Estimates for ideal, clean interfaces

cubic ScPt(110)/hexagonal YCu5(11-21); ML-predicted r²SCAN+rVV10; ideal work of separation: 2.8 J/m²
Pm-3m Pd3Sn(100) on P6/mmm YbSi2(11-20); ML-predicted r²SCAN+rVV10; ideal work of separation: 3.3 J/m²
tetragonal Cu2ZnSnSe4(100)/cubic AlAs(100); ML-predicted r²SCAN+rVV10; ideal work of separation: 2.3 J/m²
Bi(0001)/polar orthorhombic hafnia-type ZrO2(100); ML-predicted r²SCAN+rVV10 (remark: this method failed a lab check: a work of adhesion's change between two substrates); ideal work of separation: 0.4 J/m²
body-centered cubic Ta(110)/cubic perovskite RbCaF3(100); ML-predicted r²SCAN+rVV10 (remark: this method failed a lab check: work of separation); ideal work of separation: 0.8 J/m²
fluorite-type PtIn2(111)/rhombohedral SmSI(0001); ML-predicted r²SCAN+rVV10 (remark: this method failed a lab check: work of separation); ideal work of separation: 0.4 J/m²
cubic TiW(100) [bcc (100)]/hexagonal MoP(10-10); ML-predicted r²SCAN+rVV10; ideal work of separation: 4.8 J/m²
MgCu2-type ScNi2(110)/body-centered cubic W(110); ML-predicted r²SCAN+rVV10; ideal work of separation: 4.7 J/m²
orthorhombic Ti6Ge5(011)/α-Tl(0001); ML-predicted r²SCAN+rVV10; ideal work of separation: 1.7 J/m²
tetragonal V3B2(201)/γ-Ni(100); ML-predicted r²SCAN+rVV10; ideal work of separation: 5.1 J/m²
tetragonal Ti4O5(101)/rhombohedral B6As(10-11); ML-predicted r²SCAN+rVV10 (remark: this method failed a lab check: work of separation); ideal work of separation: 3.5 J/m²
D03 Fe3Si(111)/hexagonal Ta3AlC2(0001); ML-predicted r²SCAN+rVV10; ideal work of separation: 4.6 J/m²
orthorhombic PrScO3(100)/cubic Si(110); ML-predicted r²SCAN+rVV10; ideal work of separation: 1.9 J/m²
fcc Cu(111)/rhombohedral RbSmSe2(0001); ML-predicted r²SCAN+rVV10 (remark: this method failed a lab check: work of separation); ideal work of separation: 0.4 J/m²
cubic YPd3(111)/hexagonal Be(10-10); ML-predicted r²SCAN+rVV10; ideal work of separation: 3.4 J/m²
Fm-3m Co(111) on Pmmn Ag3Sn(001); ML-predicted r²SCAN+rVV10; ideal work of separation: 2.5 J/m²
Fm-3m Al(100) on Cmcm BaPd(111); ML-predicted r²SCAN+rVV10; ideal work of separation: 2 J/m²
AgMg(110)/Sr2TiO4(001); ML-predicted r²SCAN+rVV10 (remark: this method failed a lab check: a work of adhesion's change between two substrates); ideal work of separation: 0.9 J/m²
cubic YMg(100)/tetragonal TiH2(101); ML-predicted r²SCAN+rVV10; ideal work of separation: 2 J/m²
hexagonal Cd(10-11)/face-centered cubic Pd(111); ML-predicted r²SCAN+rVV10; ideal work of separation: 3.2 J/m²
ε-GaSe(0001)/cubic PbSe(111); ML-predicted r²SCAN+rVV10; ideal work of separation: 0.2 J/m²
I41/amd TbPO4(110) on Fm-3m SrTe(100); ML-predicted r²SCAN+rVV10; ideal work of separation: 0.5 J/m²
TiSi2(010) [Fddd]/tetragonal PbTiO3(100); ML-predicted r²SCAN+rVV10 (remark: this method failed a lab check: work of separation); ideal work of separation: 1.4 J/m²
tetragonal PaAs2(001)/tetragonal GeO2(100); ML-predicted r²SCAN+rVV10 (remark: this method failed a lab check: work of separation); ideal work of separation: 1.4 J/m²
Pt3Sn(111) on Sr-ended SrSnO3(010) (orthorhombic perovskite structure); ML-predicted r²SCAN+rVV10 (remark: this method failed a lab check: a work of adhesion's change between two substrates); ideal work of separation: 1.2 J/m²
orthorhombic ScGe(001)/cubic SrPd2(100); ML-predicted r²SCAN+rVV10; ideal work of separation: 2.2 J/m²
orthorhombic YGe(001)/hexagonal ScTe(10-10); ML-predicted r²SCAN+rVV10; ideal work of separation: 0.7 J/m²
B2 YbIn(111)/rutile-type IrO2(110); ML-predicted r²SCAN+rVV10; ideal work of separation: 3.3 J/m²
monoclinic TiO(201)/trigonal SrMg2As2(10-11); ML-predicted r²SCAN+rVV10 (remark: this method failed a lab check: work of separation); ideal work of separation: 1.4 J/m²
cubic InSb(110)/cubic KBr(110); ML-predicted r²SCAN+rVV10; ideal work of separation: 0.4 J/m²
orthorhombic Zr2Se(010)/hexagonal Mg(0001); ML-predicted r²SCAN+rVV10; ideal work of separation: 1.6 J/m²
Pm-3n V3Si(111) on Pm-3m Pd3Sn(111); ML-predicted r²SCAN+rVV10; ideal work of separation: 3.5 J/m²